Estimates for ideal, clean interfaces

At the estimated r²SCAN+rVV10 level, P6222 TaGe2(10-10) on Pnma NiSi(011) shows an ideal work of separation of 3.31 J m⁻².
According to estimated r²SCAN+rVV10, a film of tetragonal YSi2 (101) on tetragonal TaP (103) has an ideal work of separation of 2.38 J m⁻².
According to estimated r²SCAN+rVV10, a film of hexagonal CdS (11-20) on anti-Ruddlesden-Popper Ca4P2O (001) has an ideal work of separation of 0.75 J m⁻².
According to estimated r²SCAN+rVV10, a film of tetragonal TiAl (101) on B20 PdGa (100) has an ideal work of separation of 3.05 J m⁻².
At the estimated r²SCAN+rVV10 level, a film of rhombohedral GeTe (11-20) on rhombohedral KDyS2 (10-14) shows an ideal work of separation of 0.42 J m⁻².
According to estimated r²SCAN+rVV10, a film of cubic Ir (111) on β-ThCl4 (101) (remark: this method failed a lab check: work of separation) has an ideal work of separation of 0.6 J m⁻².
At the estimated r²SCAN+rVV10 level, a film of orthorhombic AgCuS (010) on cubic ZnAl2O4 (110) shows an ideal work of separation of 0.77 J m⁻².
According to estimated r²SCAN+rVV10, a film of fcc Al (111) on cubic FeNi3 (100) has an ideal work of separation of 4.66 J m⁻².
According to estimated r²SCAN+rVV10, a film of bcc Na (110) on cubic PtAl (110) has an ideal work of separation of 1.67 J m⁻².
At the estimated r²SCAN+rVV10 level, a film of hexagonal ZrNi3 (10-10) on antiperovskite Sr3BiN (100) (remark: this method failed a lab check: work of separation) shows an ideal work of separation of 1.82 J m⁻².
At the estimated r²SCAN+rVV10 level, Fm-3m K2S(110) on P4/nmm TmOI(001) shows an ideal work of separation of 0.24 J m⁻².
According to estimated r²SCAN+rVV10, a film of fcc Al (100) on aragonite-type NdBO3 (101) (remark: this method failed a lab check: work of separation) has an ideal work of separation of 0.74 J m⁻².
At the estimated r²SCAN+rVV10 level, a film of tetragonal NbPd3 (101) on orthorhombic Si2N2O (100) (remark: this method failed a lab check: work of separation) shows an ideal work of separation of 3.19 J m⁻².
According to estimated r²SCAN+rVV10, a film of cubic TaIr3 (100) on orthorhombic LaAsTe (001) (remark: this method failed a lab check: work of separation) has an ideal work of separation of 2.28 J m⁻².
According to estimated r²SCAN+rVV10, P4/mmm NbRu(110) on P-4m2 HgCdTe2(001) [zincblende (100)] (remark: this method failed a lab check: work of separation) has an ideal work of separation of 2.11 J m⁻².
At the estimated r²SCAN+rVV10 level, Cmcm HfTe5(010) on P-6m2 NbN(10-11) shows an ideal work of separation of 1.69 J m⁻².
According to estimated r²SCAN+rVV10, a film of rhombohedral GeTe (11-20) on orthorhombic Ca2Sn (001) has an ideal work of separation of 1.2 J m⁻².
At the estimated r²SCAN+rVV10 level, a film of cubic SiC2N4 (110) on cubic ZnS (110) shows an ideal work of separation of 0.32 J m⁻².
According to estimated r²SCAN+rVV10, a film of bcc V (110) on cubic Nb3Sn (100) has an ideal work of separation of 4.24 J m⁻².
According to estimated r²SCAN+rVV10, a film of trigonal La2O3 (01-11) on orthorhombic Na2PtO2 (011) has an ideal work of separation of 0.57 J m⁻².
According to estimated r²SCAN+rVV10, a film of cubic MgAu (100) on trigonal Ho2O2Se (0001) (remark: this method failed a lab check: work of separation) has an ideal work of separation of 1.38 J m⁻².
According to estimated r²SCAN+rVV10, P-6m2 LiPd(0001) on C2/c Cu6Sn5(100) has an ideal work of separation of 2.25 J m⁻².
According to estimated r²SCAN+rVV10, a film of α-ThSiO4 (100) on rhombohedral LiRhO2 (0001) has an ideal work of separation of 0.83 J m⁻².
According to estimated r²SCAN+rVV10, a film of anti-ThCr2Si2-type Gd2BiO2 (101) on tetragonal CsN3 (110) (remark: this method failed a lab check: work of separation) has an ideal work of separation of 0.38 J m⁻².
At the estimated r²SCAN+rVV10 level, a film of cubic PtSn2 (110) on CsCl-type TbZn (110) shows an ideal work of separation of 2.03 J m⁻².
According to estimated r²SCAN+rVV10, a film of hexagonal Pt2Ge (11-21) on tetragonal TaO2 (100) has an ideal work of separation of 1.4 J m⁻².
At the estimated r²SCAN+rVV10 level, a film of monoclinic Y2GeO5 (20-1) on ε-GaSe (0001) shows an ideal work of separation of 0.37 J m⁻².
At the estimated r²SCAN+rVV10 level, a film of tetragonal Nb3Si2 (100) on tetragonal HgCdTe2 (100) [zincblende (110)] (remark: this method failed a lab check: work of separation) shows an ideal work of separation of 2.02 J m⁻².
According to estimated r²SCAN+rVV10, a film of trigonal SrMg2N2 (10-11) on cubic MnS (100) has an ideal work of separation of 1.07 J m⁻².
At the estimated r²SCAN+rVV10 level, the TiO2 (101) (rutile structure)–Rh (001) interface (remark: this method failed a lab check: a work of adhesion's change between two substrates) shows an ideal work of separation of 1.85 J m⁻².
At the estimated r²SCAN+rVV10 level, the Ga2O3 (0001) (corundum structure)–Re (0001) interface (remark: this method failed a lab check: a work of adhesion's change between two substrates) shows an ideal work of separation of 1.44 J m⁻².
According to estimated r²SCAN+rVV10, a film of D03 LaMg3 (100) on orthorhombic HfTe5 (010) has an ideal work of separation of 1.79 J m⁻².